Ca3P2O8 (P-1), Ca and P on each other's sites, charge: 0 | ML-r2SCAN | energy to exchange two nearby atoms: 6.13 eV
Ta3Nb electrode on a-SiO2 | ML-r2SCAN (remark: a learned potential made the glass; this method failed a lab check) | effective work function: 4.00 eV
amorphous C39H28B25Hf8 at 2.093 g/cm³ | ML-r²SCAN+rVV10 (remark: a learned potential made the glass) | Young's modulus: 178 GPa
yttrium orthovanadate (P2_1/c), O self-interstitial | ML-r²SCAN with HSE06 band edges (remark: further charges may be stable) | transition level above valence band (+1/0): 1.35 eV
lanthanum-carbon glass (37 at.% La and 63 at.% C, 2.352 g/cm3) | ML-r²SCAN+rVV10 (remark: a learned potential made the glass) | Young's modulus: 90 GPa
C5H12CuIN2S (P-1) | ML-HSE06 | estimated band gap: 4.17 eV
ScPtGe (scandium platinum germanide) (Pnma) | ML-r2SCAN | shear modulus: 61 GPa
Cu (Fm-3m), dilute Rh solute | ML-r2SCAN | heat of solution from its element: 0.00 eV
crystalline Mg3VC4 electrode on a-HfO2, with 7 interfacial O atoms per nm² | ML-r2SCAN (remark: a learned potential made the glass; this method failed a lab check) | effective work function: 3.77 eV
Mg21.2Si18.6La1.7Ta1.7O39.7N17 glass | an ML model of a learned potential | density: 3.36 g/cm³
interface between Li(110) and B-ended W2B(001) | ML-r²SCAN+rVV10 (remark: this method failed a lab check) | work of separation: 2.47 J/m²
Ca2(Se2O5)(SeO3) (P-1), Li-for-Ca substitution | ML-r²SCAN with HSE06 band edges (remark: further charges may be stable) | transition level above valence band (0/-1): 1.49 eV
monoclinic In2Ge2O7(010) with a fcc Ag(111) overlayer | ML-r²SCAN+rVV10 with HSE06 band edges (remark: this method failed a lab check) | electron barrier: 0.82 eV
germanium-antimony-selenium glass (17 at.% Ge, 27 at.% Sb and 56 at.% Se) | ML-HSE06 (remark: a learned potential made the glass) | estimated gap without tail states: 1.87 eV
Ta21.5Si7.5Sc5.1O44.8N21.1 glass | ML-r²SCAN with HSE06's shift (remark: a learned potential made the glass; this method failed a lab check) | estimated Tauc gap: 3.61 eV
Li2YMgScZnAs4 (P-1), Li vacancy, optimal growth conditions for forming the defect | ML-r²SCAN+rVV10 with HSE06 band edges (remark: further charges may be stable) | formation energy with Fermi level in mid gap: 0.08 eV
CaSn4Te5 (calcium tin telluride) (Immm), Ca antisite on the Sn site | ML-r²SCAN+rVV10 with HSE06 band edges (remark: further charges may be stable) | transition level above valence band (0/-1): 0.77 eV
Hf-Ga-Pd-Au compound Hf8GaPd7Au9 (R3) | ML-r2SCAN | shear modulus: 46.2 GPa
Sr4Ga3Bi2N3O7 (Pnma) | ML-r2SCAN | hole mass: 2.31 m_e
Cu2In2Hf3Se8 (copper indium hafnium selenide) (C2/m), Cu vacancy | an ML model of the study of a defect (r²SCAN, against HSE06's band edges) (remark: further charges may be stable) | defect's formation energy in mid-gap, under the growth that favours it: 0.01 eV
Nb-Co-Pd compound Nb6CoPd (Pm-3) | ML-r2SCAN | formation energy: -0.09 eV/atom
Ba-Co-Sn compound BaCoSn2 (Cmcm), (010) slab | ML-r2SCAN | work function: 1.98 eV
rhombohedral KLaTe2(0001) with a tetragonal V8N(100) overlayer, lattice match 3 | ML-r²SCAN+rVV10 with HSE06 band edges (remark: this method failed a lab check) | electron barrier: 1.14 eV
Bi2Ga4O9 (Pbam), Ga and Bi on each other's sites, charge: 0 | ML-r2SCAN | energy to exchange two nearby atoms: 2.54 eV